Surrogate-model predictions

ML-HSE06 run on beta-Ga2O3 (space group C2/m), one Mn atom in place of a host Ga atom adjacent to Al occupying one Ga site finished: binding energy (positive if they attract) (Al_Ga(0) + Mn_Ga(+2) → Al_Ga–Mn_Ga(+2)) = -0.02 eV
surrogate HSE06 run on wurtzite GaN, Sr substituting for Ga beside substitutional Ca on the Ga sublattice finished: binding energy with the Fermi level at the valence band's top = 0.53 eV
estimated HSE06 run on zinc-blende SiGe (space group F-43m), interstitial O atom with the Al_Si substitutional defect as its nearest neighbour, an ordered alloy finished: equilibrium binding energy at the conduction band's bottom = 0.17 eV
surrogate HSE06 run on wurtzite AlN (space group P63mc), one Ag atom in place of a host Al atom immediately neighbouring Sc on the Al sublattice finished: neutral binding energy = 0.15 eV